{"formula": "Sr2AtO6H", "sg": "P1, #1", "xc": "ML-DFT-r2SCAN", "largest phonon frequency in the Brillouin zone [1/cm]": 3659}
{"formula": "Y-Ni-Pd compound Y12Ni6Pd", "sg": "Im-3, #204", "xc": "ML-DFT-r2SCAN", "largest phonon frequency in the Brillouin zone [1/cm]": 200}
{"formula": "ordered Sb2Se1.5Te1.5", "sg": "Pmc21, #26", "xc": "ML-r²SCAN+rVV10", "largest phonon frequency in the Brillouin zone [1/cm]": 204}
{"formula": "SrMn2AsP", "sg": "I4mm, #107", "xc": "ML-r²SCAN+rVV10", "largest phonon frequency in the Brillouin zone [1/cm]": 321}
{"formula": "La8In4Ga4Se3O21", "sg": "C2/m, #12", "xc": "ML-DFT-r2SCAN", "largest phonon frequency in the Brillouin zone [1/cm]": 753}
{"formula": "SiTe2", "sg": "P-1, #2", "xc": "ML-r²SCAN+rVV10", "largest phonon frequency in the Brillouin zone [1/cm]": 433}
{"formula": "barium strontium tungsten oxide (BaSrWO6)", "sg": "Pmc21, #26", "xc": "ML-DFT-r2SCAN", "largest phonon frequency in the Brillouin zone [1/cm]": 943}
{"formula": "Nb2SiAs2O12", "sg": "Cm, #8", "xc": "ML-DFT-r2SCAN", "largest phonon frequency in the Brillouin zone [1/cm]": 1091}
{"formula": "Na2HoCrO4(PO4)", "sg": "Ibca", "xc": "ML-DFT-r2SCAN", "largest phonon frequency in the Brillouin zone [1/cm]": 1183}
{"formula": "TaON", "sg": "C2/m, #12", "xc": "ML-DFT-r2SCAN", "largest phonon frequency in the Brillouin zone [1/cm]": 1046}
{"formula": "niobium phosphide (NbP)", "sg": "P-6m2, #187", "xc": "ML-DFT-r2SCAN", "largest phonon frequency in the Brillouin zone [1/cm]": 418}
{"formula": "FeHfSbO6", "sg": "I-42m", "xc": "ML-r²SCAN+U", "largest phonon frequency in the Brillouin zone [1/cm]": 779}
{"formula": "LiBeP", "sg": "C2/m", "xc": "ML-DFT-r2SCAN", "largest phonon frequency in the Brillouin zone [1/cm]": 664}
{"formula": "La2V3BPt3O18", "sg": "R-3m, #166", "xc": "ML-r²SCAN+U", "largest phonon frequency in the Brillouin zone [1/cm]": 1073}
{"formula": "Ti4C3N", "sg": "Pm-3m, #221", "xc": "ML-DFT-r2SCAN", "largest phonon frequency in the Brillouin zone [1/cm]": 740}
{"formula": "erbium dysprosium sulfide (ErDyS3)", "sg": "Pnma, #62", "xc": "ML-DFT-r2SCAN", "largest phonon frequency in the Brillouin zone [1/cm]": 352}
{"formula": "Ba2SnSe3F2", "sg": "Pnma, #62", "xc": "ML-r²SCAN+rVV10", "largest phonon frequency in the Brillouin zone [1/cm]": 339}
{"formula": "calcium molybdenum platinum oxide (Ca7MoPt2O12)", "sg": "C2, #5", "xc": "ML-DFT-r2SCAN", "largest phonon frequency in the Brillouin zone [1/cm]": 713}
{"formula": "calcium vanadium oxide (Ca2V3O9)", "sg": "P212121, #19", "xc": "ML-r²SCAN+U", "largest phonon frequency in the Brillouin zone [1/cm]": 979}
{"formula": "Mg3BN3", "sg": "P4/mmm", "xc": "ML-DFT-r2SCAN", "largest phonon frequency in the Brillouin zone [1/cm]": 1908}
{"formula": "Ba4AlGaTe2Se5", "sg": "P4/mbm, #127", "xc": "ML-r²SCAN+rVV10", "largest phonon frequency in the Brillouin zone [1/cm]": 392}
{"formula": "CdGaSbS", "sg": "R3m", "xc": "ML-r²SCAN+rVV10", "largest phonon frequency in the Brillouin zone [1/cm]": 333}
{"formula": "lithium hafnium tantalum germanide (Li3Hf2Ta2Ge3)", "sg": "P-6m2, #187", "xc": "ML-DFT-r2SCAN", "largest phonon frequency in the Brillouin zone [1/cm]": 471}
{"formula": "GdMgZn2InS6", "sg": "R-3c, #167", "xc": "ML-r²SCAN+rVV10", "largest phonon frequency in the Brillouin zone [1/cm]": 380}
{"formula": "Ta2AlGa2Co2Sb3", "sg": "I-42d, #122", "xc": "ML-DFT-r2SCAN", "largest phonon frequency in the Brillouin zone [1/cm]": 349}
{"formula": "calcium silicide (CaSi)", "sg": "Cmcm, #63", "xc": "ML-DFT-r2SCAN", "largest phonon frequency in the Brillouin zone [1/cm]": 377}
{"formula": "Y2Si4CN6", "sg": "P21/c, #14", "xc": "ML-DFT-r2SCAN", "largest phonon frequency in the Brillouin zone [1/cm]": 1107}
{"formula": "cesium silver niobium sulfide (Cs2AgNbS4)", "sg": "P-1, #2", "xc": "ML-r²SCAN+rVV10", "largest phonon frequency in the Brillouin zone [1/cm]": 456}
{"formula": "C10H12O14Gd2", "sg": "P-1, #2", "xc": "ML-r²SCAN+rVV10", "largest phonon frequency in the Brillouin zone [1/cm]": 3567}
{"formula": "Rb3NbS4", "sg": "Pnma", "xc": "ML-r²SCAN+rVV10", "largest phonon frequency in the Brillouin zone [1/cm]": 459}
{"formula": "Sr-Co-Ga compound Sr3Co4Ga4", "sg": "I-43m, #217", "xc": "ML-DFT-r2SCAN", "largest phonon frequency in the Brillouin zone [1/cm]": 270}
{"formula": "silver gallium oxide (AgGaO2)", "sg": "P2/c, #13", "xc": "ML-r²SCAN+U", "largest phonon frequency in the Brillouin zone [1/cm]": 687}